BaAu2SnS4 in P1 by ML-r2SCAN + spin-orbit coupling -> valence-band spin-splitting constant 0.2384 eV Å
C11H12O7Cl in P-1 by ML-r2SCAN + spin-orbit coupling -> valence-band spin-splitting constant 0.0000 eV Å
LiCu2SbS4 in I-42m by ML-r2SCAN + spin-orbit coupling -> valence-band spin-splitting constant 0.1059 eV Å
CdCaO2 in Pna21 by ML-r2SCAN + spin-orbit coupling -> valence-band spin-splitting constant 0.0928 eV Å
Y3NbVBi3O14 in P-3m1 by ML-r2SCAN + spin-orbit coupling -> valence-band spin-splitting constant 0.0000 eV Å
Ca3Zr2S7 in Cmcm by ML-r2SCAN + spin-orbit coupling -> valence-band spin-splitting constant 0.0000 eV Å
ordered NaNdBr3.5Cl0.5 in Cmcm by ML-r2SCAN + spin-orbit coupling -> valence-band spin-splitting constant 0.0000 eV Å
B2H9ClFeRu3O3S in P-1 by ML-r2SCAN + spin-orbit coupling -> valence-band spin-splitting constant 0.0000 eV Å
Al2(CN2)3 in R-3c by ML-r2SCAN + spin-orbit coupling -> valence-band spin-splitting constant 0.0000 eV Å
Na4BaSn2Te6 in C2 by ML-r2SCAN + spin-orbit coupling -> valence-band spin-splitting constant 0.2634 eV Å
CaHf3Mg2O9 in I4/mcm by ML-r2SCAN + spin-orbit coupling -> valence-band spin-splitting constant 0.0000 eV Å
Ag3TeF in C2/m by ML-r2SCAN + spin-orbit coupling -> valence-band spin-splitting constant 0.0000 eV Å